However they are worded, all statements below give machine-learned estimates of the named method's results, not calculations or measurements. Some random noise has been added.

Turning to the nitrogen interstitial at the interface that SiGe(001) forms with alpha-FeSi<sub>2</sub> (remark: an idealized interface), the surrogate r²SCAN bulk-to-interface transfer energy (dopant energy at the best interface site minus that in the semiconductor) amounts to about -2.08 eV.
In the case of NiAl(110) on Mo<sub>5</sub>Si<sub>3</sub>(101) with sulfur at 0.50 monolayer coverage where the two meet (remark: this method has passed no lab check, and failed one on pairs that react), the relaxed film-substrate work of separation from surrogate r2SCAN+rVV10 is 1.5 J m⁻².
Density functional theory with surrogate r²SCAN puts the segregation energy (dopant energy at the best interface site minus that inside the semiconductor) for magnesium on the Si sublattice at the Si(001) face beneath a layer of TiIr<sub>3</sub> (relaxed from COD 1523588) (remark: an idealized interface) at -3.20 eV.
Surrogate r²SCAN puts the segregation energy for interstitial lithium at an interface site in the HfMo<sub>2</sub>/Si(110) stack (remark: an idealized interface) at about -0.8 eV.
Within surrogate HSE06, the binding energy E_b (energy cost of separating the pair) for neutral defects for the Pt–Pd complex (Pt_Si–Pdᵢ) in zinc-blende SiGe (ordered alloy) comes to 1.9 eV.
For the complex binding energy (neutral pair from neutral constituents, energy released on pairing) for a Pt(B)-V(As) pair in cubic BAs, the surrogate HSE06 value is 4.15 eV.
Our surrogate HSE06 estimate of the attachment energy (one extra neutral interstitial joining a neutral cluster, positive if bound) for the complex formed when the ruthenium interstitial joins a complex of one vacancy and three B on adjoining lattice sites in diamond cubic Si is about 3.8 eV.
What does surrogate r²SCAN give for the segregation energy (minimum dopant energy over interface sites minus its energy within the semiconductor) of an interface between Sc<sub>0.6</sub>La<sub>0.4</sub>O<sub>1.5</sub> and Si(001) containing an extra niobium atom between lattice sites (remark: an idealized interface; a learned potential made the glass)? 0.5 eV.
For the E_b (isolated defects minus complex) for neutral defects for interstitial Nb next to interstitial O in CuAu-I ordered InGaAs2 (P-4m2, an ordered alloy), the surrogate HSE06 value is about 1.72 eV.
The table lists the surrogate r²SCAN relaxed film-substrate work of separation for Ba(110) bonded to Ta<sub>2</sub>Si(112) with boron at a coverage of 1.25 ML in between (remark: not checked against measurements) as 2.18 J m⁻².
System: corundum-type In<sub>2</sub>O<sub>3</sub>(0001) coated with Rh(111), with oxygen at 3.8 atoms per nm² at the boundary (remark: this method failed a lab check: a work of adhesion's change between two substrates); functional: surrogate r2SCAN+rVV10; work of separation after relaxation: 0.9 J m⁻².
The predicted binding energy (positive if they attract) (between neutral defects) for a pair made of Cl at an interstitial site and a Br-for-C substitution (Cl_i–Br_C) in 4H-silicon carbide, using surrogate HSE06, is 1.7 eV.
The relaxed adhesion energy (work per area to split the interface, minimized over which surface keeps the impurity) obtained with surrogate r2SCAN+rVV10 for an overlayer of Mo(110) on ScPO<sub>4</sub>(100) with chlorine at 13.2 atoms per nm² at the buried interface (remark: this method failed a lab check: a work of adhesion's change between two substrates) is 0.75 J m⁻².
Estimated relaxed separation energy per unit area for the Sc(0001)/TaN-ended Ta<sub>2</sub>N(11-21) interface with 2.9 phosphorus atoms per square nanometre (remark: this method has passed no lab check, and failed one on pairs that react) (surrogate r2SCAN+rVV10): 3.5 J m⁻².
System: an interface holding hydrogen at 5.0 atoms per nm² between Pt(111) and Li<sub>2</sub>SiO<sub>3</sub>(100) (remark: not checked against measurements); functional: surrogate r²SCAN; separation energy per unit area (after relaxation, impurity kept on the side that minimizes the energy): about 0.4 J m⁻².
Within surrogate HSE06, the pair binding energy (energy of the isolated neutral defects minus that of the neutral pair) for a defect pair in 1L-MoSe<sub>2</sub> with an extra ruthenium atom on the monolayer next to a single iron adatom comes to about 0.8 eV.
